Estimated by a model fitted to DFT

Task: estimate the ML-predicted r²SCAN+rVV10 result for LiTa$_{3}$O$_{8}$(010) on top of YN(100).
Answer: work of separation 1.84 J/m²

Q: What does ML-predicted r²SCAN+rVV10 give for Zr$_{2}$Si(101) on top of WB$_{2}$(0001)?
A: The work of separation is 4.24 J/m².

Task: estimate the ML-predicted r²SCAN+rVV10 result for a Co(0001)/Y$_{2}$Si$_{2}$O$_{7}$(111) stack (remark: this method failed a lab check: a work of adhesion's change between two substrates).
Answer: work of separation 0.89 J/m²

Q: What does ML-predicted r²SCAN+rVV10 give for TaN(11$\bar{2}$0) (P$\bar{6}$m2) on top of ScPt$_{3}$(111)?
A: The work of separation is 4.49 J/m².

Task: estimate the ML-predicted r²SCAN+rVV10 result for NiGe(001) on top of Nb$_{5}$N$_{6}$(10$\bar{1}$2).
Answer: work of separation 2.11 J/m²

Task: estimate the ML-predicted r²SCAN+rVV10 result for Ti$_{9}$Se$_{2}$(010) on top of Hf$_{3}$Al$_{3}$C$_{5}$(0001).
Answer: work of separation 2.16 J/m²

Task: estimate the ML-predicted r²SCAN+rVV10 result for Cmcm TiSi2(001) on P-3m1 BaMg2Bi2(0001) (remark: this method failed a lab check: work of separation).
Answer: work of separation 0.94 J/m²

Task: estimate the ML-predicted r²SCAN+rVV10 result for W(110) on BaO(110) (rock salt structure) (remark: this method failed a lab check: a work of adhesion's change between two substrates).
Answer: work of separation 1.61 J/m²

Q: What does ML-predicted r²SCAN+rVV10 give for YP(100) on top of TiGe$_{2}$(111)?
A: The work of separation is 0.98 J/m².

Q: What does ML-predicted r²SCAN+rVV10 give for a Zn(0001)/PtSi(210) stack (remark: this method has passed no lab check, and failed one on pairs that react)?
A: The work of separation is 1.72 J/m².

Q: What does ML-predicted r²SCAN+rVV10 give for Sr(111) on CeO2(110) (fluorite structure) (remark: this method failed a lab check: a work of adhesion's change between two substrates)?
A: The work of separation is 2.18 J/m².

Task: estimate the ML-predicted r²SCAN+rVV10 result for Pd$_{2}$Ge(10$\bar{1}$0) on top of RbBr(110) (remark: this method failed a lab check: work of separation).
Answer: work of separation 0.57 J/m²

Task: estimate the ML-predicted r²SCAN+rVV10 result for Fm-3m Ir(111) on I4/mmm Ca4P2O(110) (remark: this method failed a lab check: work of separation).
Answer: work of separation 1.44 J/m²

Q: What does ML-predicted r²SCAN+rVV10 give for P-31c Ti3O(0001) on P63mc BeO(10-10) (remark: this method failed a lab check: work of separation)?
A: The work of separation is 1.98 J/m².

Task: estimate the ML-predicted r²SCAN+rVV10 result for cubic HfO$_{2}$(111) on top of ZnO(0001)A.
Answer: work of separation 1.97 J/m²

Q: What does ML-predicted r²SCAN+rVV10 give for Fe$_{3}$O$_{4}$(100) on top of ScNi$_{2}$(111)?
A: The work of separation is 2.85 J/m².

Task: estimate the ML-predicted r²SCAN+rVV10 result for KH(110) on top of orthorhombic CaSnO$_{3}$(001).
Answer: work of separation 1.1 J/m²

Q: What does ML-predicted r²SCAN+rVV10 give for P4/mmm PdHg(101) on P3121 IrGe4(10-11)?
A: The work of separation is 1.84 J/m².

Q: What does ML-predicted r²SCAN+rVV10 give for PdAs$_{2}$(100) on top of FeGa$_{3}$(001) (remark: this method failed a lab check: work of separation)?
A: The work of separation is 2.1 J/m².

Q: What does ML-predicted r²SCAN+rVV10 give for MgPd(110) on top of Ga$_{4}$GeO$_{8}$(20$\bar{1}$) (remark: this method failed a lab check: work of separation)?
A: The work of separation is 0.95 J/m².

Task: estimate the ML-predicted r²SCAN+rVV10 result for FePt(101) on top of Sr$_{2}$Ru$_{3}$O$_{10}$(10$\bar{1}$).
Answer: work of separation 2.22 J/m²

Task: estimate the ML-predicted r²SCAN+rVV10 result for Fm-3m NdSe(100) on Fd-3m ZnGa2O4(100) (remark: this method failed a lab check: work of separation).
Answer: work of separation 2.5 J/m²

Task: estimate the ML-predicted r²SCAN+rVV10 result for CaTi$_{2}$O$_{4}$(010) on top of Hf(10$\bar{1}$0).
Answer: work of separation 3.36 J/m²

Task: estimate the ML-predicted r²SCAN+rVV10 result for Fm-3m Li2S(110) on Fm-3m K2O(111).
Answer: work of separation 0.31 J/m²

Task: estimate the ML-predicted r²SCAN+rVV10 result for Fd-3m LuIr2(111) on P63/mmc Mg(0001).
Answer: work of separation 3.53 J/m²

Q: What does ML-predicted r²SCAN+rVV10 give for Cu(110) on top of SrMg(100)?
A: The work of separation is 2.35 J/m².

Q: What does ML-predicted r²SCAN+rVV10 give for OsP$_{2}$(010) on top of trigonal GeO$_{2}$(10$\bar{1}$0)?
A: The work of separation is 2.24 J/m².

Q: What does ML-predicted r²SCAN+rVV10 give for Ir(110) on top of Ag(100)?
A: The work of separation is 3.15 J/m².

Q: What does ML-predicted r²SCAN+rVV10 give for Bi(01$\bar{1}$2) on top of BaMgF$_{4}$(010) (remark: this method failed a lab check: work of separation)?
A: The work of separation is 0.22 J/m².

Q: What does ML-predicted r²SCAN+rVV10 give for P4/mmm MnAl(001) on Fm-3m Ag(110)?
A: The work of separation is 2.71 J/m².

Task: estimate the ML-predicted r²SCAN+rVV10 result for Ag(110) on top of InGaO$_{3}$(0001) (remark: this method failed a lab check: work of separation).
Answer: work of separation 0.91 J/m²

Task: estimate the ML-predicted r²SCAN+rVV10 result for FeCo(110) on top of V$_{2}$AlC(0001).
Answer: work of separation 5.32 J/m²